# Neural-network predictions for materials that may not exist (not first-principles results)

interface of Hg$_{0.3125}$Mg$_{0.6875}$S$_{0.75}$Se$_{0.1875}$Te$_{0.0625}$ with In$_{x}$Ga$_{1-x}$As (x = 0.8125), strained to InP (110) / ML-HSE06+SOC (remark: this method failed a lab check) / valence-band offset (Hg$_{0.3125}$Mg$_{0.6875}$S$_{0.75}$Se$_{0.1875}$Te$_{0.0625}$ minus In$_{0.8125}$Ga$_{0.1875}$As): -1.30 eV
interface of Al$_{x}$Ga$_{1-x}$As (x = 0.625) with Si$_{1-x}$Ge$_{x}$ (x = 0.15625), strained to GaAs (001) / ML-HSE06+SOC (remark: this method failed a lab check) / valence-band offset (Al$_{0.625}$Ga$_{0.375}$As minus Si$_{0.84375}$Ge$_{0.15625}$): -0.34 eV